Rough figures, taken from calculations and perturbed at random

Compound & Symmetry & Case & Method & Remark & Result \\
\hline
HfSiO4 & I41/amd & tin migration by the interstitial mechanism, zircon-type, charge +4 & approximate r2SCAN & - & migration energy (along [0 0 1]) 1.66 eV \\
TiO2 & I41/amd & Cl migration by the interstitial mechanism, anatase, charge -1 & approximate r2SCAN & - & energy barrier for diffusion (excluding formation) (within the (0 0 1) plane) 0.72 eV \\
Si & - & Cl on interstitial sites [+1], diamond-cubic & approximate HSE06 & The program warned of excitonic_instability at the lowest form or on the highest hop, so an electronic state may not be the lowest; At the highest saddle the closed shell isn't the lowest electronic state & migration barrier (in all three dimensions) 2.49 eV \\
ZnTe & - & interstitially diffusing Ti, q = +2, zinc-blende, unpaired electrons: 2 & approximate r2SCAN & - & diffusion barrier (in all three dimensions) 1.46 eV \\
In0.5Ga0.5As, with In and Ga in alternate (001) planes (the real alloy is mostly random) & - & P_As + V_As complex [+1] & approximate r2SCAN & - & kinetic barrier to long-range diffusion (within the (0 0 1) plane) 2.6 eV \\
bixbyite Sc2O3 & - & interstitial N atoms in charge state +3 & approximate HSE06 & - & rate-limiting migration barrier (in all three dimensions) 0.88 eV \\
Ge & - & +2 state of Ca(i), diamond-cubic & approximate r2SCAN & - & migration energy (in all three dimensions) 1.57 eV \\
zinc-blende GaSb & - & Fe_i carrying total charge +1, unpaired electrons: 3 & approximate r2SCAN & The search reached its limit of time before it had tried every likely hop, so a lower path is likelier than usual; The lowest form's or the saddle's largest moves, in the smaller cell and then in HSE06, add up to over 0.8 Å, so HSE06's value is less sure & activation energy for migration (in all three dimensions) 0.09 eV \\
WS2 & P63/mmc & interstitial P carrying total charge -1, bulk 2H & approximate HSE06 & - & energy barrier for diffusion (excluding formation) (within the (0 0 1) plane) 2.6 eV \\
Al2O3 & R-3c & Ge migration by the interstitial mechanism, corundum, charge +4 & approximate r2SCAN & - & kinetic barrier to long-range diffusion (in all three dimensions) 3.13 eV \\
bulk 2H-WSe2 & - & vacancy-mediated Cl_Se (V_Se partner) in the +1 charge state & approximate r2SCAN & - & kinetic barrier to long-range diffusion (within the (0 0 1) plane) 3.22 eV \\
SiO2 & P3221 & migration of interstitial Mg, α-quartz, charge +2 & approximate r2SCAN & - & migration enthalpy (along [0 0 1]) 0.57 eV \\
LaAlO3 & R-3c & interstitially diffusing Zr carrying total charge +4, rhombohedral & approximate HSE06 & In r2SCAN a form with the displaced host atom further from the guest, or the host further rearranged, lies up to 0.5 eV below the lowest compact form & migration barrier (in all three dimensions) 3.19 eV \\
BeO & P63mc & La migration by the interstitial mechanism, wurtzite, charge +3 & approximate HSE06 & - & migration enthalpy (in all three dimensions) 3.01 eV \\
SrTiO3 & I4/mcm & Cr on interstitial sites in charge state +2, tetragonal, unpaired electrons: 4 & approximate r2SCAN & The search reached its limit of time before it had tried every likely hop, so a lower path is likelier than usual; The lowest form's or the saddle's largest moves, in the smaller cell and then in HSE06, add up to over 0.8 Å, so HSE06's value is less sure & rate-limiting migration barrier (in all three dimensions) 1.69 eV \\
HfZrO4 & Pc & interstitial Pd carrying total charge 0, ordered ferroelectric & approximate r2SCAN & - & long-range migration barrier (along [1 0 0]) 0.76 eV \\
AlAs & - & +2 state of diffusing Mg interstitials, zinc-blende & approximate r2SCAN & - & activation energy for migration (in all three dimensions) 1.44 eV \\
SnO2 & P42/mnm & Sc hopping via vacancies, rutile, on Sn's site, paired with a vacancy of Sn, charge -5 & approximate HSE06 & r2SCAN's barrier changed by -0.33 eV from the smaller supercell to the larger, so it may not be converged in the cell's size; The guest and the vacancy have formal charges of one sign, so they may repel, and be kept together only by the definition & rate-limiting migration barrier (in all three dimensions) 2.41 eV \\
rock-salt TiN & - & Ni on the Ti site paired with a Ti vacancy & approximate r2SCAN & - & energy barrier for diffusion (excluding formation) (in all three dimensions) 2.51 eV \\
cubic BN & - & diffusing Pd interstitials [+2], unpaired electrons: 2 & approximate r2SCAN & If the spin changes on the way, to 0 unpaired electrons, the barrier in r2SCAN could be as low as 2.29 eV; In HSE06 the form with 0 unpaired electrons is 0.10 eV lower, and its own barrier is 2.36 eV & migration enthalpy (in all three dimensions) 2.08 eV \\
SiC & - & Sn(i), q = 0, 4H & approximate r2SCAN & r2SCAN's barrier changed by +0.55 eV from the smaller supercell to the larger, so it may not be converged in the cell's size & hopping barrier for long-range diffusion (within the (0 0 1) plane) 2.46 eV \\
zinc-blende CdTe & - & Cr in interstitial configuration with charge +1, unpaired electrons: 5 & approximate r2SCAN & The lowest form's or the saddle's largest moves, in the smaller cell and then in HSE06, add up to over 0.8 Å, so HSE06's value is less sure & long-range migration barrier (in all three dimensions) 0.28 eV \\
zircon, ZrSiO4 & - & Cl on the O site paired with a O vacancy, q = +3 & approximate HSE06 & - & migration energy (in all three dimensions) 3.94 eV \\
wurtzite GaN & - & Be interstitial in the +2 charge state & approximate r2SCAN & - & migration barrier (within the (0 0 1) plane) 1.21 eV \\
fluorite CaF2 & - & Cl_i carrying total charge -1 & approximate r2SCAN & In r2SCAN a form with the displaced host atom further from the guest, or the host further rearranged, lies up to 0.5 eV below the lowest compact form; The lowest form's or the saddle's largest moves, in the smaller cell and then in HSE06, add up to over 0.8 Å, so HSE06's value is less sure & migration barrier (in all three dimensions) 0.43 eV \\
InP & F-43m & interstitial Sb atom with charge +1, zinc-blende & approximate HSE06 & - & migration enthalpy (in all three dimensions) 1.48 eV \\
HfO2 & - & H interstitial, q = -1, monoclinic & approximate r2SCAN & The r2SCAN search in the smaller supercell gave a path whose top lies 0.5 eV above this path's highest saddle in that same cell & long-range migration barrier (within the (1 0 0) plane) 2.57 eV \\
Ru & P63/mmc & Pt hopping via vacancies, hcp, on Ru's site, paired with a vacancy of Ru & approximate r2SCAN & - & rate-limiting migration barrier (within the (0 0 1) plane) 2.37 eV \\
YF3 & - & Fe interstitial in charge state 0, orthorhombic, unpaired electrons: 2 & approximate r2SCAN & The lowest form's or the saddle's largest moves, in the smaller cell and then in HSE06, add up to over 0.8 Å, so HSE06's value is less sure & hopping barrier for long-range diffusion (along [0 1 0]) 1.06 eV \\
YOF & - & 0 state of Pd_int, rhombohedral & approximate r2SCAN & - & migration energy (within the (0 0 1) plane) 1.49 eV \\